formula, symmetry, theory, estimated absorption edge offset above E_g [eV]
Cs3Ga(PO4)2, P-3m1, ML-r²SCAN shifted to the HSE06 gap with spin–orbit coupling, 0.809
BaRaCuF8, I4/mcm, ML-r²SCAN shifted to the HSE06 gap, 0.098
InGaMoO6, P42nm, ML-r²SCAN shifted to the HSE06 gap, 0.732
CsRbHfTe2S, C2/m, ML-r²SCAN+rVV10 shifted to the HSE06 gap, 0.177
K3Na2HfBi3, Ibca, ML-r²SCAN+rVV10 shifted to the HSE06 gap, 0.217
CrZn2PuO6, P-1, ML-r²SCAN shifted to the HSE06 gap, 0.117
LiCs2RuCl6, P-3m1, ML-r²SCAN+rVV10 shifted to the HSE06 gap, 0.171
BaAu2SiS4, P422, ML-r²SCAN+rVV10 shifted to the HSE06 gap, 0.871
PSc3(AsO3)4, R32, ML-r²SCAN shifted to the HSE06 gap, 0.086
Li4Sn3F10, C2/c, ML-r²SCAN shifted to the HSE06 gap, 0.121
C9H18AgClN6S3, R3c, ML-r²SCAN+rVV10 shifted to the HSE06 gap, 0.041
BYO2(CN2), P3m1, ML-r²SCAN shifted to the HSE06 gap, 0.405